CuSCN (space group No. 160), arsenic incorporated on the sulfur sublattice by ML-HSE (remark: further charges may be stable) → (−1/0) defect level above the top of the valence band 1.16 eV
YGa6 in contact with AlAs(001) by ML-r²SCAN → interface energy per unit area 0.14 J/m2